Machine-learning estimates, not calculations

crystal  theory  remark  ideal work of separation [J m-2]
Cmcm La3TaO7(100) on F-43m TmNiSb(110)  ML-r2SCAN+rVV10  -  1.18
Cmcm TiSi2(010) on Fm-3m MgSe(100)  ML-r2SCAN+rVV10  this method failed a lab check: work of separation  1.05
Ga2O3(100) (β-gallia structure) with a Ba(110) overlayer  ML-r2SCAN+rVV10  this method failed a lab check: a work of adhesion's change between two substrates  1.21
Fm-3m LaH2(111) on F-43m BeS(110)  ML-r2SCAN+rVV10  this method failed a lab check: work of separation  1.05